Surrogate-model predictions (not calculations)

We ran ML-r2SCAN+rVV10 on Ni(001) on top of rock salt-type HfN(110) (remark: this method failed a lab check) and found that its work of separation is 4.00 J/m^2.
We ran ML-r2SCAN+rVV10 on Pt(111) on top of K2NiF4-type Sr2TiO4(001) (remark: this method failed a lab check) and found that its work of separation is 1.18 J/m^2.
We ran ML-r2SCAN+rVV10 on Pt(001) on top of SiO2(100) (rutile type) (remark: this method failed a lab check) and found that its work of separation is 0.41 J/m^2.
We ran ML-r2SCAN+rVV10 on V(110) on top of antifluorite-type Li2O(111) (remark: this method failed a lab check) and found that its work of separation is 0.81 J/m^2.